(11-20) hexagonal SnNb3S6 surface (P6_3/mcm); ML-r²SCAN; workfunction: 4.79 eV
orthorhombic TiSi (titanium monosilicide) (Pnma), (2 1 1) facet; ML-r²SCAN; workfunction: 4.12 eV